Estimates, from a fitted model

Columns: ML-estimated volume per atom V₀ [Å³]; ML-estimated heat conductivity [W m⁻¹ K⁻¹]; ML-estimated shear modulus [GPa]; ML-estimated ΔH_f [eV atom⁻¹]; ML-estimated polycrystalline bulk modulus [GPa]
Y3Ge3O10F: 12.80 2.94 58 -3.0 148
HgAsCl7: 27.8 0.80 6.0 -0.65 12.3
C3H2Nb2Cs0.75Rb0.25F4 (space group P-1): 15.02 1.88 15.1 -1.5 24.0
Ti2ZrNa2H2O8: 11.31 1.70 43.8 -2.7 72
YSe2O2F3: 17.27 1.72 14.6 -2.4 33.7
InSr3As3: 29.2 1.21 26.0 -1.1 43.1
CdNa3Rb3Se4: 30.9 0.92 11.0 -1.2 22.3
AuHg8C2BrN4O2: 20.1 0.80 14.4 -0.06 47.2
KScW2O8: 15.44 2.86 25.4 -2.6 51
ScAl2.4Ga0.6 (space group Pm-3m): 17.20 79 63 -0.52 88
Mn5Se3O12: 13.60 2.09 30.0 -1.6 71
MnSrPN: 17.10 4.05 49.3 -0.9 79
SrRbF3: 20.1 2.37 21.8 -3.7 42.7
Al0.75Ga0.25AsH9C3Cl3: 14.05 1.56 4.14 -0.40 8.5
FeZnCdF7: 12.76 2.44 30.0 -2.5 73
Mo2Ti2Sm4I2O13: 15.89 2.15 39.7 -3.0 77